Estimated by a model fitted to DFT

| formula | space group | case | method | remark | result |
|---|---|---|---|---|---|
| monoclinic ZrO2 | P21/c | Sc_Zr-W_Zr pair | ML-estimated HSE06 | shallow levels aren't counted | transition level above valence band (0/-1) 3.74 eV |
| β-Si3N4 | P63/m | P substituting for Si next to Re substituting for Si | estimated HSE06 | shallow levels aren't counted | transition level above valence band (+3/+2) 0.23 eV |